Room-temperature ML-estimated highest phonon frequency of Mn2SnSe4: 230 cm⁻¹